Estimated by a model fitted to DFT

With estimated r2SCAN+rVV10, we obtain for cubic Li (111)/tetragonal Ba2Nb5O9 (001) a work of interfacial separation of 1.98 J m-2. With estimated r2SCAN+rVV10, we obtain for Fm-3m Co2FeAl(110) on I4mm Pb2ZrTiO6(100) [perovskite (110)] (remark: this method failed a lab check: work of separation) a work of interfacial separation of 1.78 J m-2. Calculations on tetragonal HfH2 (101)/rhombohedral RbLuS2 (0001) with estimated r2SCAN+rVV10 (remark: this method failed a lab check: work of separation) yield a work of interfacial separation of 0.19 J m-2. With estimated r2SCAN+rVV10, we obtain for I4/mmm In(001) on Pca21 HfO2(100) (remark: this method failed a lab check: work of separation) a work of interfacial separation of 0.47 J m-2. Calculations on I4/mmm HfH2(112) on Pm-3m Ti3AlN(110) with estimated r2SCAN+rVV10 yield a work of interfacial separation of 3.27 J m-2. With estimated r2SCAN+rVV10, we obtain for orthorhombic PdGe (111)/cubic Cu (100) a work of interfacial separation of 2.62 J m-2. Calculations on tetragonal LaCuOSe (100)/rhombohedral KYS2 (10-14) with estimated r2SCAN+rVV10 yield a work of interfacial separation of 1.02 J m-2. With estimated r2SCAN+rVV10, we obtain for orthorhombic Pt2Ge3 (201)/tetragonal In (001) a work of interfacial separation of 1.53 J m-2.